formula, theory, unrelaxed work of separation [J/m²]
Au (110)/1L-HfS2, ML-r²SCAN+rVV10, 0.72